Machine-learning estimates, not calculations

When a complex of K in place of one B atom and an extra, interstitial B atom in cubic BN is calculated with surrogate HSE06 (remark: shallow levels aren't counted), the 0/-1 transition level relative to the CBM (downward) is 3.78 eV.
When Fe substituting for Si next to Ca at a site normally held by Si in α-quartz SiO2 is calculated with estimated HSE06, the reaction energy gain for Ca_Si(+1) + Fe_Si(+1) → Ca_Si–Fe_Si(+2) is 0.85 eV.
We ran ML-estimated r2SCAN on Sn_C with a neighbouring V_C in charge state +2 in SiC (space group F-43m) (3C) and found that its kinetic barrier to long-range diffusion is 7.23 eV.
We ran ML-estimated HSE06 on tungsten substituting for tin paired with a Be_i interstitial in rutile SnO2 (space group P42/mnm) (remark: shallow levels aren't counted) and found that its distance of the +4/+3 level below the conduction band is 1.31 eV.
We ran ML-predicted HSE06 on the Nb_Hf-Si_Hf complex in polar orthorhombic HfO2 and found that its binding energy with the Fermi level at the conduction band's bottom is -0.73 eV.
When a complex of a P_O substitution and substitutional tin on the aluminum sublattice in rhombohedral LaAlO3 (space group R-3c) is calculated with ML-estimated HSE06, the binding energy (positive if they attract) (P_O(+1) + Sn_Al(+1) → P_O–Sn_Al(+2)) is 0.17 eV.
We ran estimated HSE06 on substitutional copper on the indium sublattice beside a beryllium atom occupying an indium site in zinc-blende InP (remark: shallow levels aren't counted) and found that its -1/-2 ionization level above the VBM is 0.52 eV.
When the C_Zn-S_Te pair in ZnTe (space group F-43m) is calculated with ML-HSE06 (remark: shallow levels aren't counted), the ε(0/-2) − E_V is 1.85 eV.
When Se substituting for O paired with Si in place of one La atom in hexagonal La2O3 is calculated with ML-predicted HSE06 (remark: shallow levels aren't counted), the ε(+3/+1) referenced to the valence band edge is 1.64 eV.
When F migration by the interstitial mechanism in GaN (space group P63mc) (wurtzite, charge +1) is calculated with ML-predicted r2SCAN, the migration barrier is 1.84 eV.
We ran estimated HSE06 on Y replacing an Al atom paired with a K_i interstitial in α-Al2O3 and found that its neutral binding energy is 0.48 eV.
We ran surrogate HSE06 on the Ag_In-O_i complex in bixbyite In2O3 (remark: shallow levels aren't counted) and found that its thermodynamic +1/0 level above the valence band is 0.65 eV.